ML estimates for real and hypothetical materials (not calculations).

Calculations on TiMnNb2FeO10 (P2/m) with ML-r2SCAN+U yield a predicted band gap of 1.2 eV.
Calculations on tetragonal Nd$_2$GdAl$_5$Fe$_{10}$Co$_3$(211) (I$\bar{4}$m2) with ML-r2SCAN+rVV10 yield an electron work function of 3.8 eV.